These calculated values have been blurred a little, so none is exact

MgO in Fm-3m, Br migration by the interstitial mechanism, rock-salt, charge +1; approximate HSE06 (remark: The lowest form's or the saddle's largest moves, in the smaller cell and then in HSE06, add up to over 0.8 Å, so HSE06's value is less sure); migration barrier (in all three dimensions) 1.95 eV